Surrogate-model predictions

Within surrogate r2SCAN, Fe_Si–V_Si pair with charge -1 in SiC (3C) is found to have a migration enthalpy of 3.96 eV.
Within ML-HSE06, the interstitial H atom with charge +1 in In2O3 in Ia-3 (bixbyite) is found to have a migration barrier of 0.96 eV.
N_i, q = -1 in ZnO in P63mc (wurtzite) was studied in ML-r2SCAN, where its kinetic barrier to long-range diffusion equals 1.54 eV.